Estimates, from a fitted model

For each compound: ML-estimated bulk modulus [GPa]; ML-estimated heat of formation [eV/atom]; ML-estimated volume per atom [Å³]
Fe$_4$AgSb$_{12}$ 90 -0.07 22.0
Cd$_2$TiPO$_6$ 110 -2.34 12.25
Hf3N2O3 200 -3.00 13.01
Ca$_3$(AsS$_4$)$_2$ 38 -1.19 23.4
PtSbRu 190 -0.27 17.07
Sr$_{0.01}$Eu$_{0.99}$Mg$_2$As$_2$ 49 -1.11 24.6
Rb$_2$Ca$_3$O$_4$ 62 -2.58 18.50
Ta$_{0.03}$Nb$_{2.97}$Mg 130 0.04 18.62
BPd 210 -0.20 10.32
SFe$_{0.7875}$Mg$_{0.2625}$As 90 -0.56 16.42
Cs$_2$CuNiN$_7$ 23 0.11 19.66
MgSn$_2$PbO$_7$ 170 -1.86 11.96
BaFe2Ga9 73 -0.28 18.15
Dy$_2$YInNi$_6$Au$_{12}$ 150 -0.40 16.85
LuRe$_3$ 240 -0.17 17.00
Dy$_2$SrAl$_{1.3}$Ga$_{0.7}$O$_7$ 170 -3.48 11.73